Compound; Functional; Remark; Electron barrier from the first layer into the second [eV]
PbTiO3–LaAlO3 heterointerface (substrate: KTaO3(001)); an ML model of a dielectric-dependent hybrid + spin-orbit coupling; this method failed a lab check; 1.82
β-In0.25Ga1.75O3/β-Al1.5Ga0.5O3 on β-Al1.25Ga0.75O3(010); an ML model of a dielectric-dependent hybrid + spin-orbit coupling; this method failed a lab check; 1.90
β-Ga1.75In0.25O3–β-AlGaO3 heterointerface (substrate: β-Al0.25Ga1.75O3(001)); an ML model of a dielectric-dependent hybrid + spin-orbit coupling; this method failed a lab check; 1.11
β-Al0.75In0.5Ga0.75O3–β-Ga1.5Al0.5O3 heterointerface (substrate: β-Al1.25In0.25Ga0.5O3(001)); an ML model of a dielectric-dependent hybrid + spin-orbit coupling; this method failed a lab check; 0.40